Output of a DFT surrogate for real and hypothetical materials (not calculations)

1. KRhO2 in R-3m: ML-r2SCAN with spin–orbit coupling conduction-band spin-splitting coefficient α 0.0000 eV Å
2. rhombohedral Rb7Na7Ag7SnBr23 in R3c: ML-r2SCAN with spin–orbit coupling conduction-band spin-splitting coefficient α 0.0710 eV Å
3. monoclinic BaZnF4 in C2/c: ML-r2SCAN with spin–orbit coupling conduction-band spin-splitting coefficient α 0.0000 eV Å
4. orthorhombic Na2CeO3 in Cmmm: ML-r2SCAN with spin–orbit coupling conduction-band spin-splitting coefficient α 0.0000 eV Å
5. orthorhombic ZnBiGaO4 in Cmcm: ML-r2SCAN with spin–orbit coupling conduction-band spin-splitting coefficient α 0.0000 eV Å
6. triclinic Rb7NpGe7Br24 in P-1: ML-r2SCAN with spin–orbit coupling conduction-band spin-splitting coefficient α 0.0000 eV Å
7. triclinic C13H14O6 in P-1: ML-r2SCAN with spin–orbit coupling conduction-band spin-splitting coefficient α 0.0000 eV Å
8. orthorhombic Li2NdCuOSeS in Pmmn: ML-r2SCAN with spin–orbit coupling conduction-band spin-splitting coefficient α 0.0000 eV Å
9. CsSc(SiO3)2 in R-3: ML-r2SCAN with spin–orbit coupling conduction-band spin-splitting coefficient α 0.0000 eV Å
10. rhombohedral CaZn2P4H16F10 in R-3: ML-r2SCAN with spin–orbit coupling conduction-band spin-splitting coefficient α 0.0000 eV Å
11. orthorhombic SnSe in Fddd: ML-r2SCAN with spin–orbit coupling conduction-band spin-splitting coefficient α 0.0000 eV Å
12. BaNa2S2 in I4/mmm: ML-r2SCAN with spin–orbit coupling conduction-band spin-splitting coefficient α 0.0000 eV Å
13. triclinic C7H5OBr in P-1: ML-r2SCAN with spin–orbit coupling conduction-band spin-splitting coefficient α 0.0000 eV Å
14. triclinic CsBSe2 in P-1: ML-r2SCAN with spin–orbit coupling conduction-band spin-splitting coefficient α 0.0000 eV Å
15. orthorhombic CsNaAl2O(AsO4)2 in Pnma: ML-r2SCAN with spin–orbit coupling conduction-band spin-splitting coefficient α 0.0000 eV Å
16. rhombohedral RbNaB2Cl8 in R-3m: ML-r2SCAN with spin–orbit coupling conduction-band spin-splitting coefficient α 0.0000 eV Å
17. AgCuP2O6 in C2/c: ML-r2SCAN with spin–orbit coupling conduction-band spin-splitting coefficient α 0.0000 eV Å
18. monoclinic BaAgInSe3 in P21/m: ML-r2SCAN with spin–orbit coupling conduction-band spin-splitting coefficient α 0.0000 eV Å
19. orthorhombic KTbZnTe3 in Pna21: ML-r2SCAN with spin–orbit coupling conduction-band spin-splitting coefficient α 0.1521 eV Å
20. monoclinic C6H5Cu2N5 in P21/c: ML-r2SCAN with spin–orbit coupling conduction-band spin-splitting coefficient α 0.0000 eV Å
21. orthorhombic Na2LiIrBr6 in Cmce: ML-r2SCAN with spin–orbit coupling conduction-band spin-splitting coefficient α 0.0000 eV Å
22. SrGaF5 in P213: ML-r2SCAN with spin–orbit coupling conduction-band spin-splitting coefficient α 0.0584 eV Å
23. tetragonal GeS in P4/m: ML-r2SCAN with spin–orbit coupling conduction-band spin-splitting coefficient α 0.0000 eV Å
24. triclinic Ag5AuSe4 in P1: ML-r2SCAN with spin–orbit coupling conduction-band spin-splitting coefficient α 0.3107 eV Å